# Values estimated by a neural network for materials that may not exist

## SnReIn2UO8 (space group No. 1)
ML-r2SCAN+rVV10 results
predicted bandgap: 0.5 eV